Every entry in this file is a machine-learned estimate of what the listed functional would return, not a calculated or measured result. Some random noise has been added.

In estimated DFT-r2SCAN, the interface segregation energy (lowest-energy interface site minus semiconductor bulk site) associated with an interstitial Nb atom placed at the CrGe-on-Si(111) interface (remark: an idealized interface) is about -1.99 eV.
Method: estimated DFT-r2SCAN; property: segregation energy (minimum dopant energy over interface sites minus its energy within the semiconductor); structure: a single Cr interstitial at the boundary between Si(111) and a film of ScPt (remark: an idealized interface); value: -1.9 eV.
Method: estimated DFT-r2SCAN; property: dopant segregation energy (positive if the dopant prefers the semiconductor interior to every interface site); structure: the Ag/SiGe(100) interface with Sb on a host lattice site (remark: an idealized interface); value: about -1.0 eV.
Turning to one C atom in an interstitial position at the interface that Ge(100) forms with a-Ga2O3 (remark: an idealized interface; a learned potential made the glass), the estimated DFT-r2SCAN minimum segregation energy (interface minus semiconductor interior, at the most favourable site) amounts to -1.6 eV.
System: Ge occupying one Si site sitting between the TaMoN film and the Si(100) surface (remark: an idealized interface); functional: estimated DFT-r2SCAN; segregation energy (final minus initial energy as the dopant leaves the semiconductor interior for the best interface site): about -0.1 eV.
The estimated DFT-r2SCAN functional places the solute segregation energy (energy with the dopant at its preferred interface site less that with it in the semiconductor) for the Mo_i defect at the buried interface of Ti (hcp)-covered Si(110) (remark: an idealized interface) at -3.88 eV.
Result for S on a host lattice site at the C49-TiSi2/SiGe(100) interface (remark: an idealized interface), estimated DFT-r2SCAN level, dopant segregation energy (best interface site relative to the semiconductor interior, negative if the interface is preferred): -3.3 eV.
Within estimated DFT-r2SCAN, the segregation energy (best interface site versus semiconductor bulk, negative values favour pile-up) for one N atom in place of a host Ge atom at the interface that Ge(100) forms with Ta5Si3 (remark: an idealized interface) comes to about -3.59 eV.
We consider an extra Co atom between lattice sites at the buried interface of Mo3Ge-covered Si(100) (remark: an idealized interface), for which the estimated DFT-r2SCAN segregation energy (minimum dopant energy over interface sites minus its energy within the semiconductor) is -1.87 eV.
For a system consisting of the a-Al0.6Si0.4O1.7/Si(100) interface with the P-on-Si substitution (remark: an idealized interface; a learned potential made the glass), the estimated DFT-r2SCAN bulk-to-interface segregation energy is -0.58 eV.
With estimated DFT-r2SCAN, the bulk-to-interface segregation energy for the Zr interstitial located at the Si(110)/Yb boundary (remark: an idealized interface) is -2.1 eV.
Entry for vanadium at an interstitial site at the interface between Ta5B6 and Si(110) (remark: an idealized interface): estimated DFT-r2SCAN best-site segregation energy = -1.80 eV.
Checked the estimated DFT-r2SCAN segregation energy for the Mg-on-Si substitution placed at the Y2Au-on-Si(110) interface (remark: an idealized interface) and got -2.8 eV.
For the segregation energy per atom (most stable interface position minus a position inside the semiconductor) for a single Sb atom replacing Si at the a-Ga0.7La0.3O1.5/Si(100) interface (remark: an idealized interface; a learned potential made the glass), the estimated DFT-r2SCAN value is -0.3 eV.
